Estimates from a network trained on simulations:

* Pt1 S2 Y4 [Cmcm]: ML-r2SCAN+rVV10 predicted band gap 0.00 eV
* Ni3Cu2Zn2 [C2/m], (40-3) surface: an ML model of the study of adsorption in HSE06+D4 (starting from r2SCAN's structures) energy change on hydrogen adsorption using the HSE06 hybrid functional with Grimme's D4 dispersion -0.80 eV
* Bi2 Ir1 Pd4 Sc6 Se8 [P3̄m1]: ML-r2SCAN+rVV10 enthalpy of formation -1.27 eV/atom
* Cu2 Ga1 Mn1 (112) [P4/mmm]: ML-RPBE ΔE_O (RPBE) -0.01 eV
* Cr4 Ir3 Os1 Pt4 V4 [P1̄]: ML-DFT-r2SCAN bulk modulus B_0 227 GPa
* Pb1 Te1 Tm2 [I4₁/amd]: ML-r2SCAN, quasi-harmonic to first order mean linear thermal expansion coefficient at 300 K from r2SCAN 11.5 ppm/K
* interface between Rh(111) and Sn-terminated orthorhombic perovskite-type SrSnO₃(010): ML-r2SCAN+rVV10 with HSE06 band edges n-type Schottky barrier height 1.28 eV
* Tl5K3Br8 [R-3m]: ML-r2SCAN+rVV10 valence-band hole effective mass 0.84 m_e
* Ge7 Pd1 Pt12 Rh3 Sr2 [P4̄m2]: ML-DFT-r2SCAN unscreened plasma frequency 2.78 eV
* β-Al₁.₂₅In₀.₅Ga₀.₂₅O₃/β-In₀.₂₅Ga₁.₇₅O₃ heterojunction on β-Al₀.₂₅Ga₁.₇₅O₃(010): an ML model of a dielectric-dependent hybrid+SOC (remark: this method failed a lab check) valence band offset of β-Al₁.₂₅In₀.₅Ga₀.₂₅O₃ with respect to β-In₀.₂₅Ga₁.₇₅O₃ -0.10 eV
* F7 Hf1 Rb3 [Cm]: ML-DFT-r2SCAN shear modulus 11.6 GPa
* rutile IrO₂(100)/tetragonal Ga₂AsP(100) [zincblende (110)]: ML-r2SCAN+rVV10 with HSE06 band edges (remark: this method failed a lab check) n-type Schottky barrier height 1.26 eV
* Mn2Cd6Te3Se5 [Cmce]: ML-DFT-r2SCAN enthalpy of formation -0.67 eV/atom
* Ag7 Al1 Ba3 Pd5 Zn1 [Amm2]: ML-r2SCAN, quasi-harmonic to first order mean linear thermal expansion coefficient at 300 K from r2SCAN 16.6 ppm/K
* Ba7 O24 Ta8 [Pm3̄m], neutral O vacancy, O-rich: ML-DFT-r2SCAN ΔE_f 7.06 eV
* Br6 Li2 Pb1 Sn1 [R3]: ML-r2SCAN+rVV10 predicted band gap 3.25 eV
* Ba1 O2 Tl3 (0001) [R3̄m]: ML-r2SCAN+U+rVV10 VBM depth below vacuum 4.62 eV
* Ru in Al at 800 K: ML-DFT-r2SCAN free energy of grain boundary segregation -0.47 eV
* Co3 Pa3 Sb4 [I4̄3d]: ML-DFT-r2SCAN isotope-pure κ_ph at T = 300 K, averaged over directions (BTE, r2SCAN) 3.8 W/(m·K)
* Rb5AgSr3I12 [P2/m]: ML-HSEsol predicted band gap 4.33 eV
* Br8 Cd1 K3 Na3 [R3̄c]: ML-r2SCAN+rVV10 valence-band hole effective mass 5.0 m_e
* Ag, dilute solid solution of gallium: ML-DFT-r2SCAN dissolution energy from the elemental solute -0.03 eV
* Nb(110) on IrSi(011) (MnP structure): ML-r2SCAN+rVV10 (remark: this method failed a lab check) work of separation W_sep 4.31 J/m²
* non-crystalline titanium tellurium oxynitride (Te/(Ti+Te) = 0.32, N/(N+O) = 0.1): ML-DFT-HSE06 (remark: a learned potential made the glass) predicted band gap including tail states 3.06 eV
* B1 Co3 Sn1 [Pm3̄m]: ML-DFT-PBEsol bulk modulus B_0 219 GPa
* PbSn₀.₂₅Ti₀.₇₅O₃/CaTiO₃ heterojunction on AgNbO₃(001): an ML model of a dielectric-dependent hybrid+SOC (remark: this method failed a lab check) conduction band offset of CaTiO₃ with respect to PbSn₀.₂₅Ti₀.₇₅O₃ 0.30 eV
* non-crystalline lanthanum titanium oxynitride (Ti/(La+Ti) = 0.24, N/(N+O) = 0.44): ML-r2SCAN+rVV10 (remark: a learned potential made the glass) formation energy -2.70 eV/atom
* InP/Al₀.₇₅Ga₀.₂₅As₀.₅Sb₀.₅ heterojunction on In₀.₆₂₅Al₀.₃₇₅As(001): ML-HSE06+SOC (remark: this method failed a lab check) valence band offset of InP with respect to Al₀.₇₅Ga₀.₂₅As₀.₅Sb₀.₅ -0.48 eV
* ZrAs on Si(111), with segregated B: ML-DFT-r2SCAN interface energy E_int 0.87 J/m²
* H4 Nb5 S2 [P3̄m1]: ML-DFT-r2SCAN shear modulus 64 GPa
* Cd3 Hg3 S8 Te1 [C2/c]: ML-DFT-r2SCAN electronic dielectric constant 8.2
* NbRh/ZnTe(110): ML-r2SCAN with HSE06 band edges (remark: this method failed a lab check) n-type Schottky barrier height 1.03 eV